Estimated by a model fitted to DFT

Calculations on the Mo_Hf–Co_i pair in baddeleyite-type HfO2 with ML-estimated HSE06 hybrid DFT (remark: shallow levels aren't counted) yield a trap level Et − Ev (0/−) of 4.35 eV.
With ML-estimated HSE06 hybrid DFT, we obtain for C on Si's site next to Li on C's site in 4H-SiC (space group P63mc) (remark: shallow levels aren't counted) a trap level Et − Ev (−/2−) of 2.02 eV.